Formula & Space group & Case & Functional & Remark & Result \\
\hline
orthorhombic C$_6$H$_6$ClNO$_2$ & #60 & - & ML-r²SCAN+rVV10 & - & formation energy -0.30 eV/atom \\
monoclinic Zr$_2$GeSi & #8 & Ge diffusion via vacancies, path: the easiest & ML-r²SCAN on a learned potential's paths & - & migration barrier 0.89 eV \\
P6$_3$/mmc Hf$_3$Al$_3$C$_5$(0001)/Pa$\bar{3}$ PtP$_2$(100) interface & - & - & ML-r²SCAN+rVV10 & this method failed a lab check & work of separation 2.89 J/m² \\
I4/m Ti$_4$O$_5$(101)/Fm$\bar{3}$m RbCl(100) interface & - & - & ML-r²SCAN+rVV10 & this method failed a lab check & work of separation 0.63 J/m² \\
tetragonal AgInAsO$_5$ & #120 & (001) surface, from the bulk band edges & ML-hybrid DFT (HSE06) & - & ionization energy 8.13 eV \\
amorphous SiO$_2$/HfO$_2$ with a mixed-oxide dipole layer (50% Al, 50% Mg) & - & - & ML-DFT (r2SCAN) & a learned potential made the glass; this method failed a lab check; the HfO2 is largely crystalline & threshold shift -0.129 V \\
Mo$_3$Ga deposited on Ge(110) & - & - & ML-DFT (r2SCAN) & - & interface energy 1.36 J/m² \\
orthorhombic GaSi$_4$Ge$_8$Pd$_3$ & #41 & - & ML-DFT (r2SCAN) & - & plasma frequency 3.07 eV \\
Ia$\bar{3}$ In$_2$O$_3$(110) covered by P$\bar{3}$m1 La$_2$O$_3$(01$\bar{1}$1) & - & - & ML-r²SCAN+rVV10 with HSE06 band edges & - & valence offset (film less substrate) 0.42 eV \\
trigonal KAl$_2$GeAs & #164 & temperature: 300 & ML-r²SCAN+rVV10 & - & mean lattice thermal conductivity with one isotope of each element at 300 K by the Boltzmann equation in r2SCAN 6.9 W/(m K) \\
orthorhombic BaLaPtSi$_3$ & #67 & (001) surface & ML-DFT (r2SCAN) & - & work function 1.92 eV \\
tetragonal Cd$_3$ZnTe$_4$ & #121 & Mg in an interstitial position & an ML model of the study of a defect (r²SCAN, against HSE06's band edges) & further charges may be stable & defect's formation energy in mid-gap, under the growth that favours it 1.06 eV \\
HfSnO4 & Cmmm & Mn on Hf's site & ML-r²SCAN with HSE06 band edges & further charges may be stable & transition level above valence band (0/-1) 2.55 eV \\
cubic RhAuAg$_2$ & #225 & (110) surface & ML-DFT (r2SCAN) & - & surface energy 1.26 J/m2 \\
amorphous Si53Ti17Al17B13 oxide & - & - & ML-r²SCAN+rVV10 & a learned potential made the glass & formation energy -2.98 eV/atom \\
tetragonal Y$_2$MgSc$_6$Zn$_2$Rh$_6$ & #115 & - & ML-r²SCAN+rVV10 & - & estimated band gap 0.00 eV \\
orthorhombic ZrTi$_2$Au & #40 & - & ML-DFT (r2SCAN) & - & plasma frequency 2.49 eV \\
cubic V$_3$Zn$_3$N & #227 & - & ML-DFT (r2SCAN) & - & estimated band gap 0.00 eV \\
(SbO)2Br4·3H2O & C2/c & - & ML-r²SCAN+U+rVV10 and HSE06 & - & electronic permittivity 3.61 \\
tetragonal ZnPtSn$_3$ & #107 & - & ML-DFT (r2SCAN) & - & shear modulus 21.6 GPa \\
hexagonal potassium trichlorocadmate (KCdCl$_3$) & #194 & - & ML-r²SCAN+rVV10 & - & hole mass 2.14 m_e \\
rhombohedral Ga$_3$Gd$_5$O$_{12}$ & #146 & temperature: 300 & ML-DFT (r2SCAN) & - & mean lattice thermal conductivity with one isotope of each element at 300 K by the Boltzmann equation in r2SCAN 3.5 W/(m K) \\
Ni2Mo3N6 & P63/mcm & - & ML-DFT (r2SCAN) & - & plasma frequency 1.82 eV \\
Ca2Si3 & Cmcm & - & ML-DFT (r2SCAN) & without LO-TO splitting & highest zone-center phonon frequency 449 cm-1 \\